Calculated results with some random noise added

Compound, Symmetry, Case, Functional, Remark, Result
N2 O1 Si2, Cmc21, O monovacancy neighboring B replacing Si (VO–BSi), approximate HSE06, the host may rearrange around B_Si–v_O(-3); B_Si–v_O(-3) may not be converged; at or just beyond a band edge in HSE06, (-/3-) level's depth below the conduction band minimum 0.35 eV
C-type Y2O3, -, O monovacancy neighboring N replacing O (VO–NO), approximate HSE06, N_O–v_O(+6) has rearranged away from the named sites; N_O–v_O(+6) may not be converged; N_O–v_O(+5) may not be converged, (6+/5+) level's depth below the conduction band minimum 4.91 eV
monoclinic ZrO2, -, Hf replacing Zr neighboring C replacing O (HfZr–CO), approximate HSE06, -, (+/2-) level's depth below the conduction band minimum 2.6 eV
monoclinic HfO2, -, Zr replacing Hf neighboring La replacing Hf (ZrHf–LaHf), approximate HSE06, -, (0/-) level's depth below the conduction band minimum 5.11 eV
In1 P1, -, P on the In site neighboring Be replacing In (PIn–BeIn), approximate HSE06, -, (+/0) level's depth below the conduction band minimum 0.2 eV
Cu2O, Pn-3m, Cl on O's site next to N on O's site, approximate HSE06, Cl_O–N_O can rearrange into a lower defect, (+/0) level's depth below the conduction band minimum 1.34 eV
BN, F-43m, vacancy of B next to interstitial H, approximate HSE06, -, (0/-) level's depth below the conduction band minimum 4.06 eV
Al1 N1, -, S replacing N neighboring Ga replacing Al (SN–GaAl), approximate HSE06, -, (0/-) level's depth below the conduction band minimum 0.11 eV
α-Al2O3, R-3c, Hf on Al's site next to a vacancy of O, approximate HSE06, -, (0/-) level's depth below the conduction band minimum 1.14 eV
Ga1 N1, -, N monovacancy neighboring Sc replacing Ga (VN–ScGa), approximate HSE06, -, (2+/+) level's depth below the conduction band minimum 3.04 eV
rutile TiO2, P42/mnm, Nb replacing Ti neighboring F replacing O (NbTi–FO), approximate HSE06, sensitive to the host's soft mode, (+/0) level's depth below the conduction band minimum 0.3 eV
monoclinic Ga2O3, -, O monovacancy neighboring S replacing O (VO–SO), approximate HSE06, -, (2+/0) level's depth below the conduction band minimum 1.04 eV
4H-SiC, -, S replacing C neighboring O replacing C (SC–OC), approximate HSE06, -, (+/0) level's depth below the conduction band minimum 0.96 eV
Si, -, substitutional Zn impurity neighboring a substitutional Ge impurity (ZnSi–GeSi), approximate HSE06, -, (-/2-) level's depth below the conduction band minimum 0.44 eV
zircon (ZrSiO4), -, oxygen divacancy (VO–VO), approximate HSE06, -, (0/2-) level's depth below the conduction band minimum 0.68 eV